These calculated values have been blurred a little, so none is exact

[approximate HSE06] monoclinic ZrO2, N occupying one O site next to Ta substituting for Zr: binding energy (positive if they attract) (N_O(+4) + Ta_Zr(+1) → N_O–Ta_Zr(+5)) = -0.44 eV
[approximate HSE06] crystalline InGaZnO4, with Ga and Zn ordered in rows, substitutional Al on the Ga site as a nearest neighbour of the Ga monovacancy (remark: Al_Ga–v_Ga can rearrange into a lower defect): -2/-3 charge-state transition energy above the VBM = 1.45 eV
[approximate HSE06] silicon, Zn on Si's site next to interstitial Li: ε(0/-1) referenced to the valence band edge = 0.15 eV
[approximate HSE06] zinc-blende GaAs, nearest-neighbor pair of a Cu_Ga substitution and substitutional Be on the Ga sublattice: fixed-charge binding energy (q = 0) = 0.37 eV
[approximate HSE06] beta-Si3N4 in P63/m, Si-on-N substitution immediately neighbouring Ti occupying one Si site: energy of the +1/0 transition above the valence band top = 2.59 eV
[approximate HSE06] θ-Al2O3, Ga_Al-N_O pair: defect-pair binding energy for Ga_Al(0) + N_O(-1) → Ga_Al–N_O(-1) = 0.05 eV
[approximate HSE06] monoclinic HfO2, first-neighbour pair formed by one N atom in place of a host O atom and one F atom in an interstitial position (remark: N_O–F_i(+4) can rearrange into a lower defect; the host may rearrange around N_O–F_i(+4); N_O–F_i(+3) can rearrange into a lower defect; the host may rearrange around N_O–F_i(+3); N_O–F_i can rearrange into a lower defect): +4/+3 thermodynamic level (from VBM) = 1.29 eV
[approximate HSE06] wurtzite GaN in P63mc, complex of an Al atom occupying a Ga site and B on the Ga site: equilibrium binding energy at the valence band's top = -0.35 eV